Machine-learning estimates, not calculations

## I4/mmm Ba2ZnN2(101) on I41/amd LuVO4(100)
surrogate r²SCAN+rVV10 results
work of separation: 0.59 J/m²

## Pnnm PtO2(100) on Cmcm SnSe(010)
surrogate r²SCAN+rVV10 results
work of separation: 1.83 J/m²